Estimates from a network trained on simulations

ML-DFT-HSE06 predicts that a (001)-oriented surface of orthorhombic Nb2Pt3S8 [Pbam, No. 55] (from the bulk band edges) has an ionization potential of 6.0 eV.

ML-r2SCAN with HSE06 band edges gives N at the Se position in tetragonal MgZn3Se4 [I-42m, No. 121] (remark: further charges may be stable) an acceptor ionization energy (0/1-) of 0.2 eV.

ML-DFT-r2SCAN gives tetragonal MnInAlS4 [I-4, No. 82] (at 300 K) an isotopically pure lattice thermal conductivity of 8 W m⁻¹ K⁻¹.

ML-DD-RSH-CAM gives Cl at the Te position in rhombohedral LiAgTe [R3, No. 146] (remark: further charges may be stable) a (1+/0) charge transition level above the VBM of 1.7 eV.

ML-DFT-r2SCAN predicts that paired Fe-on-Cr and Cr-on-Fe antisites in tetragonal Cr2FeSi2 [P4/mbm, No. 127] (charge: 0) has a swap energy ΔE_swap for two nearby atoms of 0.6 eV.

ML-DFT-r2SCAN gives the Ga3V/amorphous zirconia interface (remark: a learned potential made the glass; this method failed a lab check) an effective work function of 4.0 eV.

ML-DFT-r2SCAN predicts that FeSiBP metallic glass (atomic ratio Fe:Si:B:P = 73:4:5:18) (remark: a learned potential made the glass; the modulus is about 15% above a fully relaxed glass's) has a modulus of elasticity in tension of 153 GPa.

ML-DFT-HSE06 gives monoclinic HgVF7 [P2_1/m, No. 11] an electronic dielectric constant of 2.8.

ML-r2SCAN+rVV10 gives tetragonal Cs6Mg3ZnF14 [I4/mmm, No. 139] a predicted Eg of 6.5 eV.

ML-RPBE predicts that a (10-14)-oriented surface of rhombohedral ZrPaC2 [R-3m, No. 166] has an E_ads of CH3 (RPBE) of 0.5 eV.

ML-r2SCAN+rVV10 gives the ε-TaN-type tantalum nitride (11−20)/nickel monoaluminide (110) interface (remark: this method failed a lab check) an ideal work of separation of 2.0 J/m².

ML-DD-RSH-CAM predicts that Na at the Ba position in monoclinic Ba35ZnO36 [Cm, No. 8] (remark: further charges may be stable) has an acceptor ionization energy (0/1-) of 1.6 eV.

ML-r2SCAN+U+rVV10 gives a (701)-oriented surface of orthorhombic Fe2Mo3O12 [C222, No. 21] an ionization potential of 8.1 eV.

ML-r2SCAN with HSE06 band edges gives a native O interstitial in tetragonal NaAlO2 [I-42d, No. 122] (in the growth that favours it most) (remark: further charges may be stable) a formation energy for EF in the middle of the band gap of 2.5 eV.

ML-r2SCAN with HSE06 band edges gives In at the Cd position in tetragonal CdZn4O5 [I-4m2, No. 119] (remark: further charges may be stable) a (1+/0) charge transition level above the VBM of 1.9 eV.

ML-r2SCAN+rVV10 gives monolayer α-In2Se3 (octahedral In down) on Ti2CCl2 an unrelaxed work of separation W_sep of 0.2 J/m².

ML-DFT-r2SCAN gives cubic PbMg15Te16 [I-43m, No. 217] a total (electronic + ionic) dielectric constant of 8.

ML-DFT-r2SCAN gives hexagonal Nb4InGd2Ti [P-6m2, No. 187] a plasma energy of 3.1 eV.

ML-r2SCAN+rVV10 gives a-GeSiTe (atomic ratio Ge:Si:Te = 13:66:21) (remark: a learned potential made the glass) a mass density (ρ) of 3.9 g/cm3.

ML-r2SCAN+rVV10 with HSE06 band edges predicts that Im-3m Fe(111) on C2/c Y2SiO5(10-1) (remark: this method failed a lab check) has an electron barrier height of 2.0 eV.

ML-DFT-r2SCAN predicts that a neutral Y monovacancy in triclinic YBiO [P-1, No. 2] (Y-rich) has an energy of formation of 6.1 eV.

ML-r2SCAN+rVV10 predicts that LaMgPO [P4/nmm] has a r2SCAN-BTE orientationally averaged lattice thermal conductivity at 300 K in the isotopically pure limit of 10 W m⁻¹ K⁻¹.

ML-r2SCAN+rVV10 predicts that a (001)-oriented surface of orthorhombic PdSeO3 [Pnma, No. 62] has an ionization potential of 5.5 eV.

ML-DFT-r2SCAN predicts that monoclinic TiTa6W2 [C2/m, No. 12] has a predicted Eg of 0.0 eV.